Machine-learning estimates.

compound & space group & method & result \\
\hline
rhombohedral Rb$_{3}$AuSe$_{2}$ & R$\bar{3}$c, no. 167 & ML-r2SCAN+rVV10 & single-crystal elastic constant C12 13 GPa \\
tetragonal InCuScGa$_{2}$ & P4/nmm, no. 129 & ML-r2SCAN meta-GGA & Poisson's ratio 0.273 \\